Rh2Al [Pnma, no. 62] was studied in ML-DFT (r2SCAN), where its lowest Drude plasma frequency equals 2.73 eV.